# Values estimated by a neural network for real and hypothetical materials (not simulated directly)

## CeCuH4(010) surface (Ama2, no. 40)
ML-r2SCAN results
vacuum work function: 2.9 eV

## SnO2 (tin dioxide) (Pbca, no. 61), (001) surface, from the bulk band edges
ML-HSE06 results
VBM depth below vacuum: 9.2 eV